Estimates, from a fitted model

ML-estimated formation enthalpy [eV/atom]
Y₂In₅: -0.54
KCdBr₃: -1.5
Na7P2: -0.44
LiAgS: -0.78
SrPr₄Nd₂O₁₀: -3.6
KCl₂C: -1.1
Sr₅P₃H: -1.1
Be₂Cd₂Te₆Sn: -0.38